This document contains no calculations or measurements, only machine-learned estimates of what each named method would give. Some random noise has been added.

The ML-predicted DFT (r2SCAN) data give the best-site segregation energy for Mn at an interstitial site at the Al2O3/Si3Ge (001) interface (remark: an idealized interface; a learned potential made the glass) as about 0.0 eV.
Estimated best-site segregation energy for the Bi_Si substitutional defect at the interface that SiGe (001) forms with Sr5Si3 (remark: an idealized interface) (ML-predicted DFT (r2SCAN)): -1.61 eV.
ML-predicted DFT (r2SCAN) puts the segregation energy (best interface site versus semiconductor bulk, negative values favour pile-up) for a single Co interstitial at the interface of Si (001) with an overlayer of Sc3Si5 (remark: an idealized interface) at -2.6 eV.
With the ML-predicted DFT (r2SCAN) functional, the segregation energy for N occupying one Si site at the interface of ScRh3 on Si (001) (remark: an idealized interface) works out to -2.1 eV.
